Surrogate-model predictions

BaNb₄O₆(001) [P4/mmm] deposited on PtO₂(100) [Pnnm] | ML-estimated r²SCAN+rVV10 (remark: this method failed a lab check: work of separation) | work of separation W_sep: 3.13 J m-2
PbTiO₃(110) [Pm3̄m] deposited on Co₃O₄(110) [Fd3̄m] | ML-estimated r²SCAN+rVV10 | work of separation W_sep: 2.5 J m-2
Mo₅Ge₃(100) [I4/mcm] deposited on Nb₃Si₂(100) [P4/mbm] | ML-estimated r²SCAN+rVV10 | work of separation W_sep: 3.34 J m-2
I4/mmm TiH2(101) on Immm Nb3B4(001) | ML-estimated r²SCAN+rVV10 | work of separation W_sep: 3.16 J m-2